Neural-network predictions for real and hypothetical materials (not first-principles results)

HfS3 in P21/m, In_S defect
functional: ML-HSE06
remark: further charges may be stable
donor level (1+/0) above Ev: 1.46 eV

ZrNpS4I2Br2 in I4/m
functional: ML-r2SCAN+rVV10
electron effective mass: 13.2 m0

amorphous Al0.45Si0.23Sr0.2Hf0.12O1.575
functional: ML-r2SCAN+rVV10
remark: a learned potential made the glass
Young's modulus: 92 GPa

AlN(10-10)/TaCo2Ga interface
functional: ML-r2SCAN with HSE06 band edges
remark: this method failed a lab check
Ec − EF at the interface: 2.60 eV

(21-34) La3CrO6 surface in R-3, from the bulk band edges
functional: ML-r2SCAN+U
ionization potential (IP): 3.78 eV

Mg4V4Si7GeO24 in R3m
functional: ML-r2SCAN+rVV10
remark: without LO-TO splitting
maximum zone-center phonon frequency (no LO-TO splitting): 1037 cm⁻¹

C12H8Ga2N4 in C2/c
functional: ML-r2SCAN+rVV10
E_form: 0.05 eV atom⁻¹

SrLa3SeO10 in P1, N_O defect
functional: an ML model of the study of a defect (r2SCAN, against HSE06's band edges, with one trapped carrier's self-interaction removed)
remark: further charges may be stable
mid-gap defect formation energy in the most favourable chemical-potential limit: 3.83 eV

(0001) Ga4Al10O17 surface in R-3m
functional: ML-r2SCAN+rVV10
surface energy σ: 0.20 J/m^2

Ca on AlGaN2(10-10)
functional: ML-r2SCAN with HSE06 band edges
remark: this method failed a lab check
Ec − EF at the interface: 1.99 eV

(001) Sb2S3 surface in C2/m
functional: ML-r2SCAN+rVV10
ionization potential (IP): 5.87 eV

CuZn(110) on rock salt-structured NaCl(001)
functional: ML-r2SCAN+rVV10 with HSE06 band edges
Ec − EF at the interface: 3.44 eV